Estimated by a model fitted to DFT

Formula  Functional  Ideal work of separation [J m⁻²]
LaNi2(111) grown on TmAu(100)  estimated r²SCAN+rVV10  2.67
ThTe(111) grown on SmRh(111)  estimated r²SCAN+rVV10  2.93